Learned estimates of DFT results for possibly hypothetical materials (not first-principles results)

Calculations on rhombohedral Pt₃SnTb₂₁FrBr₃₉ [R3̄] with ML-r²SCAN yield a mean lattice thermal conductivity with one isotope of each element at 300 K by the Boltzmann equation in r2SCAN of 0.48 W/(m K).
Calculations on orthorhombic InCuSeS [I2₁2₁2₁] (at 300 K) with ML-r²SCAN+rVV10 yield an isotopically pure lattice thermal conductivity of 6.3 W/(m K).
With ML-r²SCAN, we obtain for triclinic Pd₇V₂Sr₂Ra₁₄O₂₈ [P1̄] (at 300 K) an isotopically pure lattice thermal conductivity of 1.12 W/(m K).
With ML-r²SCAN, we obtain for triclinic C₃₀H₃₀HgN₄ [P1̄] a mean lattice thermal conductivity with one isotope of each element at 300 K by the Boltzmann equation in r2SCAN of 1.12 W/(m K).
With ML-r²SCAN, we obtain for trigonal SrSbVO₆ [P312] (at 300 K) an isotopically pure lattice thermal conductivity of 3.8 W/(m K).
Calculations on orthorhombic MoY₂SO₅ [Pmmn] (at 300 K) with ML-r²SCAN yield an isotopically pure lattice thermal conductivity of 4.2 W/(m K).
Calculations on BaNb2O6 [C2221] with ML-r²SCAN yield a mean lattice thermal conductivity with one isotope of each element at 300 K by the Boltzmann equation in r2SCAN of 1.93 W/(m K).
Calculations on monoclinic CdZn₂GeTe₂Se₂ [C2] (at 300 K) with ML-r²SCAN+rVV10 yield an isotopically pure lattice thermal conductivity of 3.2 W/(m K).
Calculations on Gd2SnGeI4Cl2 [P-3m1] (at 300 K) with ML-r²SCAN+rVV10 yield an isotopically pure lattice thermal conductivity of 1.27 W/(m K).
Calculations on orthorhombic MgLi₂GeS₄ [Pmn2₁] (temperature: 300) with ML-r²SCAN yield a mean lattice thermal conductivity with one isotope of each element at 300 K by the Boltzmann equation in r2SCAN of 8.6 W/(m K).
Calculations on monoclinic Zr₃Mg₅Ge₂N₁₀ [C2/c] with ML-r²SCAN yield a mean lattice thermal conductivity with one isotope of each element at 300 K by the Boltzmann equation in r2SCAN of 7.2 W/(m K).
Calculations on orthorhombic SnCeNSeI [Pmmn] (temperature: 300) with ML-r²SCAN+rVV10 yield a mean lattice thermal conductivity with one isotope of each element at 300 K by the Boltzmann equation in r2SCAN of 2.22 W/(m K).
With ML-r²SCAN, we obtain for Sm2O2(O2) [C2/m] (temperature: 300) a mean lattice thermal conductivity with one isotope of each element at 300 K by the Boltzmann equation in r2SCAN of 13.1 W/(m K).
Calculations on triclinic Fe₄Mn₃F₁₅ [P1̄] (at 300 K) with ML-r²SCAN+U yield an isotopically pure lattice thermal conductivity of 2.46 W/(m K).
With ML-r²SCAN, we obtain for monoclinic ZrGaAuO₄ [P2/c] (at 300 K) an isotopically pure lattice thermal conductivity of 6.5 W/(m K).
With ML-r²SCAN+U, we obtain for monoclinic CoCa₅O₆ [C2/m] (at 300 K) an isotopically pure lattice thermal conductivity of 4.5 W/(m K).
Calculations on tetragonal PdFeZr₂Sb₂ [I4̄2d] (at 300 K) with ML-r²SCAN yield an isotopically pure lattice thermal conductivity of 10.9 W/(m K).
Calculations on trigonal Ho₂O₂Se [P3̄m1] with ML-r²SCAN+rVV10 yield a mean lattice thermal conductivity with one isotope of each element at 300 K by the Boltzmann equation in r2SCAN of 17.1 W/(m K).
With ML-r²SCAN, we obtain for rhombohedral Pb₃Al₂Y₂O₁₂ [R3m] (temperature: 300) a mean lattice thermal conductivity with one isotope of each element at 300 K by the Boltzmann equation in r2SCAN of 3.6 W/(m K).
With ML-r²SCAN+rVV10, we obtain for rhombohedral BiKTeSe [R3m] (at 300 K) an isotopically pure lattice thermal conductivity of 1.36 W/(m K).
Calculations on cubic lithium oxide bromide [Pm3̄m] (temperature: 300) with ML-r²SCAN yield a mean lattice thermal conductivity with one isotope of each element at 300 K by the Boltzmann equation in r2SCAN of 5.1 W/(m K).
With ML-r²SCAN, we obtain for triclinic C₁₀H₈N₂O₃S [P1̄] (at 300 K) an isotopically pure lattice thermal conductivity of 1.67 W/(m K).
Calculations on MnMg3Se4 [R3m] with ML-r²SCAN yield a mean lattice thermal conductivity with one isotope of each element at 300 K by the Boltzmann equation in r2SCAN of 15.4 W/(m K).
Calculations on orthorhombic Sc₂LuNdO₆ [Pmc2₁] (at 300 K) with ML-r²SCAN yield an isotopically pure lattice thermal conductivity of 2.25 W/(m K).
Calculations on orthorhombic ordered Mg₀.₅Cd₀.₅Be₄Po₄Te [Fmm2] with ML-r²SCAN yield a mean lattice thermal conductivity with one isotope of each element at 300 K by the Boltzmann equation in r2SCAN of 9.5 W/(m K).
With ML-r²SCAN+rVV10, we obtain for tetragonal ordered Na₂.₅Li₂.₅AsO [P4₂/nbc] (at 300 K) an isotopically pure lattice thermal conductivity of 2.17 W/(m K).
Calculations on orthorhombic TaMg₂N₃ [Cmc2₁] with ML-r²SCAN+rVV10 yield a mean lattice thermal conductivity with one isotope of each element at 300 K by the Boltzmann equation in r2SCAN of 36 W/(m K).
With ML-r²SCAN, we obtain for Na2PdV2O7 [C2/c] (at 300 K) an isotopically pure lattice thermal conductivity of 2.11 W/(m K).
Calculations on triclinic ordered SrMo₀.₅W₀.₅N₂O [P1̄] with ML-r²SCAN yield a mean lattice thermal conductivity with one isotope of each element at 300 K by the Boltzmann equation in r2SCAN of 4.0 W/(m K).
Calculations on triclinic ZnCoPO₅H [P1̄] (at 300 K) with ML-r²SCAN+U yield an isotopically pure lattice thermal conductivity of 4.2 W/(m K).
With ML-r²SCAN, we obtain for tetragonal ZnBaPF [P4/nmm] (at 300 K) an isotopically pure lattice thermal conductivity of 5.1 W/(m K).
With ML-r²SCAN, we obtain for Rb2LaGd2In3O10 [P-3m1] (at 300 K) an isotopically pure lattice thermal conductivity of 3.9 W/(m K).